ML-r²SCAN+rVV10 predicts that rhombohedral Sn<sub>7</sub>Ta<sub>5</sub>Lu<sub>7</sub>Ca<sub>7</sub>S<sub>8</sub> in R3m, No. 160 has an interband contribution to ε<sub>2</sub> at 5 eV of 7.24.